ML-r2SCAN meta-GGA predicts that CdZnTe$_2$(110) with a MoB overlayer has a specific interface energy γ$_i$ of 1.86 J m-2.

ML-r2SCAN meta-GGA gives glassy N$_{0.43}$B$_{0.37}$Co$_{0.11}$Al$_{0.09}$ (remark: a learned potential made the glass) a density ρ of 3.21 g/cm³.

ML-r²SCAN+rVV10 gives tetragonal Pb$_2$La$_5$AsN (#123) an estimated bandgap energy of 0.00 eV.

ML-r²SCAN+rVV10 gives cubic TaC(100)/orthorhombic TlF(001) (remark: this method failed a lab check) a work of separation of 0.81 J m-2.

ML-r²SCAN+rVV10 with HSE06 band edges gives an orthorhombic Cr$_3$C$_2$(001)/cubic AlSb(100) stack (remark: this method failed a lab check) an n-type Schottky barrier height of 1.11 eV.

ML-r2SCAN meta-GGA predicts that the (0001) face of rhombohedral ordered ZrSb$_{0.5}$P$_{0.5}$ (#166) has an E$_{vac}$ − E$_F$ of 5.12 eV.

ML-r²SCAN+U and HSE06 predicts that monoclinic Pt$_2$Fe$_2$O$_7$ (#15) has a total (electronic + ionic) dielectric constant of 14.2.

ML-r²SCAN+rVV10 predicts that the (0001) surface of YGa2Ge2 (P-3m1) has an E$_{vac}$ − E$_F$ of 4.61 eV.

ML-r2SCAN meta-GGA predicts that trigonal Ni$_3$Cr$_2$Mg$_3$N$_4$ (#164) has a formation energy per atom of -0.54 eV/atom.

ML-r²SCAN and HSE06 predicts that triclinic Ta$_4$CuO$_{11}$ (#2) has an electronic contribution to the dielectric constant of 4.55.

ML-r²SCAN+rVV10 gives cubic KCl(110)/cubic Na$_2$Se(111), fit 3 (remark: this method failed a lab check) a work of separation of 0.31 J m-2.

ML-r2SCAN meta-GGA predicts that the (11-1) surface of Cr3ZrO (Cm) has a specific surface energy of 1.82 J m-2.